Estimated by a model fitted to DFT

3C-silicon carbide, vacancy-mediated Fe diffusion on the C sublattice, q=+1 / ML-r²SCAN / migration barrier 4.77 eV
corundum alumina, interstitial Zn diffusion, q=0 / ML-r²SCAN / migration barrier 1.48 eV
SiGe (space group F-43m), I migration by the interstitial mechanism, ordered zinc-blende, charge +1 / estimated r²SCAN / migration barrier 1.8 eV
diamond-cubic carbon, vacancy-mediated S diffusion on the C sublattice, q=+1 / ML-estimated r²SCAN / migration barrier 7.99 eV
ordered crystalline IGZO, interstitial I diffusion, q=+3 / ML-predicted HSE06 / migration barrier 1.52 eV
HfZrO4 (space group Pc), Si migration by the interstitial mechanism, ordered ferroelectric, charge -2 / estimated r²SCAN / migration barrier 1.01 eV
polar orthorhombic hafnium oxide, vacancy-mediated N diffusion on the O sublattice, q=+1 / ML-predicted r²SCAN / migration barrier 1.24 eV
indium phosphide (InP), interstitial H diffusion, q=-1 / estimated HSE06 / migration barrier 1.12 eV
zinc oxide (ZnO), vacancy-mediated Fe diffusion on the Zn sublattice, q=-3 / surrogate r²SCAN / migration barrier 0.98 eV
tetragonal zirconia, interstitial Mg diffusion, q=+2 / surrogate r²SCAN / migration barrier 2.08 eV
α-quartz germanium dioxide, interstitial P diffusion, q=+1 / ML-HSE06 / migration barrier 1.39 eV
silicon (Si), vacancy-mediated Ta diffusion on the Si sublattice, q=0 / estimated r²SCAN / migration barrier 2.2 eV
gallium nitride (GaN), interstitial Sn diffusion, q=0 / ML-r²SCAN / migration barrier 1.41 eV
LiTaO3 (space group R3c), vanadium migration by the interstitial mechanism, rhombohedral, charge +5 / ML-r²SCAN / migration barrier 3.04 eV
aluminum (Al), vacancy-mediated Ba diffusion on the Al sublattice / ML-predicted r²SCAN / migration barrier 1.68 eV
zinc-blende ZnS, interstitial Mo diffusion, q=+2 / ML-predicted r²SCAN / migration barrier 1.04 eV